Estimates from a network trained on simulations for possibly hypothetical materials (not first-principles results).

We ran ML-r²SCAN+rVV10 on non-crystalline Ge4Sb5Si20Te71 (remark: a learned potential made the glass) and found that its tensile modulus is 17 GPa.
When GeIr2O5 in Pmc21 is calculated with ML-r²SCAN, the heat of formation is -1.0 eV/atom.
When the LaInO3/Sr0.5Pb0.5HfO3 heterojunction, strained to BaHf0.25Sn0.75O3 (001) is calculated with an ML model of a dielectric-dependent hybrid + spin-orbit coupling (remark: this method failed a lab check), the valence-band offset (LaInO3 minus Sr0.5Pb0.5HfO3) is -0.6 eV.
When a (1 0 0)-oriented surface of barium zincate in Pnma, #62 is calculated with ML-r²SCAN, the ionization potential (IP) is 4.0 eV.